amorphous Al₆₀Mo₁₈Ni₁₂Nb₁₀ by ML-r2SCAN meta-GGA (remark: a learned potential made the glass) → density ρ 5.6 g cm⁻³
amorphous Si₀.₈₅B₀.₀₈W₀.₀₇O₁.₁₇N₀.₅₈ by ML-r2SCAN+rVV10 (remark: a learned potential made the glass) → density ρ 2.9 g cm⁻³
amorphous GeO₂-In₂O₃-B₂O₃ (molar ratio 58.2:27:14.9) by ML-r2SCAN+rVV10 (remark: a learned potential made the glass) → density ρ 5.0 g cm⁻³
amorphous W51Mg25Sb15Al9 oxide by ML-r2SCAN+rVV10 (remark: a learned potential made the glass) → density ρ 5.4 g cm⁻³